ML estimates for known or invented materials (not first-principles results)

Calculations on a neutral technetium monovacancy in TiFe5TcB5 [Pnma] (Tc-rich) with ML-r²SCAN yield a unrelaxed formation energy of 2.73 eV.
With ML-r2SCAN+rVV10, we obtain for a neutral molybdenum monovacancy in ordered MoSe0.5S1.5 [P-6m2] (Mo-rich) a unrelaxed formation energy of 6.6 eV.
With ML-r²SCAN, we obtain for a neutral V vacancy in VTa3C4 [Pm-3m] (V-rich) a unrelaxed formation energy of 3.48 eV.
Calculations on a neutral sulfur monovacancy in BiOS [I4/mmm] (S-rich) with ML-r²SCAN yield a unrelaxed formation energy of 0.94 eV.
With ML-r²SCAN, we obtain for a neutral magnesium monovacancy in BiMg2O2(AsO4) [Cmcm] (Mg-rich) a unrelaxed formation energy of 10.2 eV.
Calculations on a neutral Sc vacancy in Sc3RuZn3 [Pnma] (Sc-rich) with ML-r²SCAN yield a unrelaxed formation energy of 2.93 eV.
With ML-r²SCAN, we obtain for a neutral cobalt monovacancy in CoPt [P4/mmm] (Co-rich) a unrelaxed formation energy of 1.34 eV.
With ML-r²SCAN, we obtain for a neutral Si vacancy in Lu3Si4 [Cmcm] (Si-rich) a unrelaxed formation energy of 1.25 eV.
With ML-r²SCAN, we obtain for a neutral germanium monovacancy in Cu2FeGeS4 [I-42m] (Ge-rich) a unrelaxed formation energy of 3.26 eV.
Calculations on a neutral oxygen monovacancy in Pb2O3 (lead sesquioxide) [P21/c] (O-rich) with ML-r²SCAN yield a unrelaxed formation energy of 2.27 eV.
With ML-r²SCAN, we obtain for a neutral phosphorus monovacancy in ZnCrP2O7 [P21/c] (P-rich) a unrelaxed formation energy of 13.6 eV.
Calculations on a neutral mercury monovacancy in HgAlPS [R3m] (Hg-rich) with ML-r²SCAN yield a unrelaxed formation energy of 2.55 eV.
Calculations on a neutral Ta vacancy in Ta9PO25 [I-4] (Ta-rich) with ML-r²SCAN yield a unrelaxed formation energy of 20.4 eV.
With ML-r²SCAN, we obtain for a neutral phosphorus monovacancy in Mg2P2O7 (magnesium pyrophosphate) [C2/c] (P-rich) a unrelaxed formation energy of 16.8 eV.
With ML-r²SCAN, we obtain for a neutral oxygen monovacancy in NaPb2ScO6 [R3] (O-rich) a unrelaxed formation energy of 3.10 eV.
Calculations on a neutral cadmium monovacancy in ordered CdSe0.875Te0.125 [F-43m] (Cd-rich) with ML-r²SCAN yield a unrelaxed formation energy of 3.78 eV.
With ML-r²SCAN, we obtain for a neutral copper monovacancy in AgCu2AsS4 [Pmn21] (Cu-rich) a unrelaxed formation energy of 0.64 eV.
Calculations on a neutral phosphorus monovacancy in chalcopyrite magnesium germanium phosphide (P-rich) with ML-r²SCAN yield a unrelaxed formation energy of 2.73 eV.
Calculations on a neutral B vacancy in RhB [P-6m2] (B-rich) with ML-r²SCAN yield a unrelaxed formation energy of 0.58 eV.
With ML-r²SCAN, we obtain for a neutral yttrium monovacancy in YZnInS4 [Imma] (Y-rich) a unrelaxed formation energy of 9.8 eV.
Calculations on a neutral Zn vacancy in Ba2AgZn [R3m] (Zn-rich) with ML-r²SCAN yield a unrelaxed formation energy of 0.91 eV.
Calculations on a neutral zinc monovacancy in TbCuZn2 [Pnma] (Zn-rich) with ML-r²SCAN yield a unrelaxed formation energy of 1.36 eV.
Calculations on a neutral Nb vacancy in FeNb3S6 [P6322] (Nb-rich) with ML-r²SCAN yield a unrelaxed formation energy of 5.4 eV.
Calculations on a neutral tungsten monovacancy in Ag2W2O7 (silver ditungstate) [P-1] (W-rich) with ML-r²SCAN yield a unrelaxed formation energy of 17.4 eV.
Calculations on a neutral tin monovacancy in Zn6Pt3Sn [P21/m] (Sn-rich) with ML-r²SCAN yield a unrelaxed formation energy of 1.12 eV.
Calculations on a neutral phosphorus monovacancy in Li10ZnP4S16 [P1] (P-rich) with ML-r²SCAN yield a unrelaxed formation energy of 7.0 eV.
With ML-r²SCAN, we obtain for a neutral antimony monovacancy in ScSbO4 [I41/a] (Sb-rich) a unrelaxed formation energy of 14.1 eV.
With ML-r2SCAN+rVV10, we obtain for a neutral magnesium monovacancy in spinel Y2MgSe4 (Mg-rich) a unrelaxed formation energy of 5.7 eV.
With ML-r²SCAN, we obtain for a neutral O vacancy in Ca3O4 [P42/mbc] (O-rich) a unrelaxed formation energy of 1.85 eV.
Calculations on a neutral silicon monovacancy in CaCoSi2 [Cmcm] (Si-rich) with ML-r²SCAN yield a unrelaxed formation energy of 2.12 eV.
Calculations on a neutral boron monovacancy in Ta2NbB6 [P-3m1] (B-rich) with ML-r²SCAN yield a unrelaxed formation energy of 0.63 eV.
With ML-r²SCAN, we obtain for a neutral Ag vacancy in CaAg11Zn [C2/m] (Ag-rich) a unrelaxed formation energy of 0.76 eV.